Task: estimate the ML-r²SCAN+rVV10 result for P63/mmc La(0001) on P-3m1 CaZn2As2(0001) (remark: this method failed a lab check).
Answer: work per unit area to separate the interface into two free surfaces 1.99 J m-2

Q: What does an ML model of a dielectric-dependent hybrid+SOC give for the interface of SrTiO₃ with YInO₃ (substrate: PbSn₀.₅Ti₀.₅O₃(001)) (remark: this method failed a lab check)?
A: The conduction band offset (YInO₃ relative to SrTiO₃) is 1.22 eV.

Task: estimate the ML-RPBE result for the (110) surface of Pt6InY in P4/mmm.
Answer: E_ad of H using RPBE -0.59 eV

Task: estimate the ML-r²SCAN+rVV10 with HSE06 band edges result for the P-3m1 CaI₂(0001)/Fm-3m Mg₂Si(110) heterojunction.
Answer: valence band offset (CaI₂ relative to Mg₂Si) -3.20 eV

Q: What does ML-r²SCAN give for a solid solution of hydrogen in silver at a temperature of 500 K?
A: The free energy of grain boundary segregation is 0.00 eV.

Q: What does ML-r²SCAN+rVV10 give for the Fm-3m Li₂S(111)/P-42₁m BaSe₃(100) interface (remark: this method failed a lab check)?
A: The work per unit area to separate the interface into two free surfaces is 0.28 J m-2.

Q: What does ML-r²SCAN+rVV10 give for the F-43m GaSb(110)/P6₃mc AlN(11-20) interface (remark: this method failed a lab check)?
A: The work per unit area to separate the interface into two free surfaces is 0.77 J m-2.

Task: estimate the ML-r²SCAN result for Mg₉Ag₅Pt₄ in Fmmm, No. 69.
Answer: plasma frequency 6.23 eV

Q: What does ML-r²SCAN give for amorphous Si80La12Al8 oxynitride with 9% N (remark: a learned potential made the glass)?
A: The predicted electronic band gap taking tail states into account is 3.80 eV.

Q: What does ML-HSE06+SOC give for the interface of Al₀.₃₁₂₅Ga₀.₆₈₇₅P with AlAs (substrate: In₀.₂₅Ga₀.₇₅As(001)) (remark: this method failed a lab check)?
A: The conduction band offset (AlAs relative to Al₀.₃₁₂₅Ga₀.₆₈₇₅P) is 0.20 eV.

Q: What does ML-r²SCAN+rVV10 give for CaIn4Se7 in C2?
A: The directionally averaged lattice thermal conductivity κ_l at room temperature for a monoisotopic composition (Peierls–Boltzmann equation, r2SCAN) is 1.06 W m⁻¹ K⁻¹.

Q: What does ML-r²SCAN give for the (0001) surface of Li3AlF6 in P-3c1?
A: The VBM depth below vacuum is 8.53 eV.

Q: What does ML-HSE06+SOC give for the interface of Al₀.₇₅Ga₀.₂₅P with AlP (substrate: Al₀.₅Ga₀.₅As(001)) (remark: this method failed a lab check)?
A: The conduction band offset (AlP relative to Al₀.₇₅Ga₀.₂₅P) is -0.11 eV.

Q: What does ML-r²SCAN give for BaIn₂F₈ in Ama2, No. 40?
A: The m_h is 9.7 m₀.

Task: estimate the ML-r²SCAN result for VCr₂Ru₅ in Fmm2, No. 42.
Answer: predicted band-gap energy 0.00 eV

Task: estimate the ML-r²SCAN+rVV10 result for the I4/mmm WSi₂(001)/Fm-3m LaS(100) interface (remark: this method failed a lab check).
Answer: work per unit area to separate the interface into two free surfaces 1.96 J m-2

Task: estimate the ML-r²SCAN with HSE06 band edges result for interstitial H in LiGaW2O8 in P2/c (remark: further charges may be stable).
Answer: (1+/0) charge transition level above the VBM 3.87 eV

Q: What does ML-r²SCAN give for a dilute Sn solute in fcc Zn?
A: The heat of solution ΔH_sol from the pure element is 0.84 eV.

Task: estimate the ML-r²SCAN result for Sr3Fe on amorphous HfO2 with 4.5 O/nm² between them (remark: a learned potential made the glass; this method failed a lab check).
Answer: effective work function 3.29 eV

Task: estimate the ML-r²SCAN result for the (10-14) surface of Sr₂CuSb₄IrRh₂ in R-3m, No. 166.
Answer: surface energy σ 0.71 J m-2

Task: estimate the ML-HSE06+D3 result for In₂Ga₃SiAs₄P in R3m, No. 160 (remark: without LO-TO splitting).
Answer: maximum zone-center phonon frequency (no LO-TO splitting) 410 cm-1

Q: What does ML-r²SCAN+rVV10 give for amorphous Zr48Ti32Bi20 oxide (remark: a learned potential made the glass)?
A: The Young's modulus is 110 GPa.

Q: What does ML-r²SCAN+rVV10 with HSE06 band edges give for the P4/nmm LaCuOS(001)/Fm-3m CaF₂(111) heterojunction?
A: The valence band offset (LaCuOS relative to CaF₂) is 5.50 eV.

Task: estimate the ML-r²SCAN result for a solid solution of fluorine in copper at a temperature of 700 K.
Answer: free energy of grain boundary segregation -0.92 eV